A fitted model's guesses for materials that may not exist (not first-principles results)

At the ML-r2SCAN meta-GGA level, Sr2MgH6 in P-3m1 shows a highest lattice vibrational frequency of 1343 cm^-1.
At the ML-r2SCAN+rVV10 level, YCuAs2S6 in P-31c shows a highest lattice vibrational frequency of 415 cm^-1.
At the ML-r2SCAN+rVV10 level, LaPSe in Pnma shows a highest lattice vibrational frequency of 390 cm^-1.
According to ML-r2SCAN meta-GGA, CuSc2S4 in Fd-3m has a highest lattice vibrational frequency of 371 cm^-1.
According to ML-r2SCAN meta-GGA, Ra3Al10GeO20 in C2/m has a highest lattice vibrational frequency of 977 cm^-1.
At the ML-r2SCAN meta-GGA level, WZr in Cmcm shows a highest lattice vibrational frequency of 222 cm^-1.
According to ML-r2SCAN meta-GGA, SrPtGeO6 in P-31c has a highest lattice vibrational frequency of 710 cm^-1.
According to ML-r2SCAN+U, HgZnFeF6 in P42nm has a highest lattice vibrational frequency of 486 cm^-1.